CdMg2Sb2 (P3m1) (ML-estimated lattice constant a: 4.226 ångströms)